Calculated results with some random noise added

approximate HSE06 run on baddeleyite (ZrO2), La on Zr's site next to N on O's site finished: binding energy for E_F pinned at mid-gap = -0.35 eV
approximate HSE06 run on monoclinic HfO2, complex of a C_O substitution and a F_i interstitial (remark: C_O–F_i can rearrange into a lower defect; F_i can rearrange into a lower defect) finished: energy lowering upon pairing, C_O(+1) + F_i(-1) → C_O–F_i(0) = 1.99 eV
approximate HSE06 run on InGaZnO4 [P2/m], 1NN complex of Al occupying one Zn site with a single Al atom replacing Ga, an ordered alloy finished: binding energy with pair and constituents neutral = 0.53 eV
approximate HSE06 run on wurtzite GaN, F_N substitutional defect paired with C on the Ga sublattice at nearest-neighbour distance finished: pair binding energy (C_Ga(+1) + F_N(0) + e⁻ → C_Ga–F_N(0)) = 1.74 eV
approximate HSE06 run on β-Ga2O3 [C2/m], nearest-neighbor pair of a N atom occupying an O site and substitutional Li on the Ga sublattice (remark: Li_Ga–N_O(+5) has rearranged away from the named sites; the host may rearrange around Li_Ga–N_O(+5); Li_Ga–N_O(+5) may not be converged) finished: energy released by the reaction Li_Ga(+1) + N_O(+4) → Li_Ga–N_O(+5) = 3.57 eV
approximate HSE06 run on rhombohedral LaAlO3 [R-3c], N on O's site next to a vacancy of Al finished: stabilization energy of the pair in N_O(0) + v_Al(-3) → N_O–v_Al(-3) = 0.2 eV
approximate HSE06 run on Hf0.5Zr0.5O2 in hafnia's polar orthorhombic form, with Hf and Zr in alternate (001) planes, La_Zr-V_O complex finished: binding energy (positive if they attract) (La_Zr(-1) + v_O(+1) → La_Zr–v_O(0)) = 1 eV
approximate HSE06 run on 4H-SiC [P63mc], complex of interstitial H and a N interstitial (remark: N_i can rearrange into a lower defect) finished: pair binding energy (H_i(+1) + N_i(-1) → H_i–N_i(0)) = 3.61 eV